formula	space group	system	theory	remark	result
hexagonal Ba₂MgZnCd₈N₈	P6₃/mmc	-	ML-r²SCAN	-	predicted Eg 0.11 eV
GeSiO4	P3121	Sb on Ge's site, in the growth that favours it most	ML-r2SCAN with HSE06 band edges	further charges may be stable	formation energy with the Fermi level at midgap 1.31 eV
hexagonal ScPtIn (0001) surface	P6̄2m	-	ML-r²SCAN	-	γ_surf 1.34 J/m2
vanadium/H-terminated diamond(111) Schottky junction	-	-	ML-r²SCAN	-	specific interfacial energy 1.63 J/m2
amorphous Ge22Se67Te11	-	-	ML-r2SCAN+rVV10	a learned potential made the glass	tensile modulus 13.9 GPa
monoclinic Sc₂Cr₃Pd (001) surface	C2	-	ML-r²SCAN	-	γ_surf 1.72 J/m2
hexagonal Li₆BeO₄	P6₃mc	-	ML-r²SCAN	-	direction-averaged phonon thermal conductivity of the isotopically pure crystal at 300 K from the Boltzmann transport equation with r2SCAN 8.7 W/m·K
hexagonal germanium (Ge)	P6₃/mmc	dilute boron at a substitutional site	ML-r2SCAN+rVV10	-	enthalpy of dissolution of the solute from its elemental form 0.78 eV
delafossite PtCoO₂(011̄2) on a cubic Sc₃InN(100) substrate	-	-	ML-r2SCAN+rVV10	this method failed a lab check	W_sep 3.47 J/m2
Sr2ErTlO6	P21/c	(011) surface	an ML model of the study of adsorption in HSE06+D4 (starting from r2SCAN's structures)	-	NH₃ adsorption energy (HSE06+D4) -1.44 eV
pentavanadium trisilicide/gallium nitride (0001) Schottky junction	-	-	ML-r²SCAN	-	specific interfacial energy 2.19 J/m2
monoclinic Sc₂Zn₇Ag₁₄Ge₇Te₂₂S₉	Cc	hydrogen in an interstitial position	an ML model of the study of a defect (r2SCAN+rVV10, against HSE06's band edges)	further charges may be stable	E_f(defect) at EF = (EV + EC)/2 for the most favorable chemical potentials 1.35 eV
CuAu(101)/silicon nitride (0001) (α-silicon nitride structure) interface	-	-	ML-r2SCAN+rVV10	this method failed a lab check	W_sep 1.46 J/m2
orthorhombic RbNaUTaO₄ (140) surface	Amm2	-	ML-r²SCAN	-	valence band maximum below the vacuum level 1.82 eV
ML zirconium nitride chloride on an antimony(011̄2) electrode	-	-	ML-r2SCAN+rVV10 with HSE06 band edges	this method failed a lab check	ΦBn 0.19 eV
Tl(0001) on CaZrO3(001) (orthorhombic perovskite structure)	-	-	ML-r2SCAN+rVV10 with HSE06 band edges	-	ΦBn 1.81 eV
Y₂In/InGaP₂(110) Schottky junction	-	-	ML-r2SCAN with HSE06 band edges	this method failed a lab check	ΦBn 0.69 eV
amorphous (ZrO₂)₀.₆₆₇(Nb₂O₅)₀.₁₈(Bi₂O₃)₀.₁₅₃	-	-	ML-r2SCAN+rVV10	a learned potential made the glass	formation energy per atom -2.98 eV/atom
rhombohedral BVO₄	R3m	-	ML-HSE	-	ε∞ 3.24
Rb3AgF4	P-4m2	-	ML-r²SCAN	-	hole effective mass 3.5 mₑ
AgInPoSe	I212121	neutral Se vacancy, Se-rich	ML-r2SCAN+rVV10	-	E_f 2.11 eV
strontium(111)/S-terminated Ti₂SC(0001) (211 MAX structure) interface	-	-	ML-r2SCAN+rVV10	this method failed a lab check	W_sep 2.27 J/m2
tetragonal AgMg₂AlTe₄	I4̄2m	hafnium-on-aluminum substitution	ML-r2SCAN+rVV10 with HSE06 band edges	further charges may be stable	(0/+1) donor level above the valence band 1.63 eV
SrAg2SiSe2S2	C2	-	ML-r²SCAN	-	hole effective mass 0.41 mₑ
tetragonal V₄N₅ (001) surface	I4/m	-	an ML model of the study of adsorption in HSE06 (starting from r2SCAN's structures)	-	ΔE_H* (HSE06) -0.48 eV
Ga₀.₅₆₂₅In₀.₄₃₇₅As/Ga₀.₁₂₅In₀.₈₇₅P heterojunction, coherently strained to (110)-oriented Si₀.₂₅Ge₀.₇₅	-	-	ML-HSE06 + spin-orbit coupling	this method failed a lab check	CBM of In₀.₈₇₅Ga₀.₁₂₅P relative to In₀.₄₃₇₅Ga₀.₅₆₂₅As 0.17 eV
β-titanium	-	nickel dissolved at low concentration	ML-r²SCAN	-	enthalpy of dissolution of the solute from its elemental form -0.16 eV
tetragonal Cs₁₆Sc₇Cr₈FeO₃₂	I4̄	-	ML-r2SCAN+U	-	predicted Eg 1.55 eV
orthorhombic TbIrSn (201) surface	Pnma	-	ML-r²SCAN	-	vacuum work function 3.69 eV
rhombohedral calcium cyanamide (011̄2) on top of cubic indium phosphide (110)	-	-	ML-r2SCAN+rVV10 with HSE06 band edges	-	VBM of CaCN₂ relative to InP -1.32 eV
trigonal Zr₅Te₆(112̄0) deposited on orthorhombic barium titanate (010)	-	-	ML-r2SCAN+rVV10 with HSE06 band edges	this method failed a lab check	ΦBn 0.09 eV
hexagonal RaAu₂ (101̄2) surface	P6/mmm	-	ML-r2SCAN+rVV10	-	vacuum work function 2.86 eV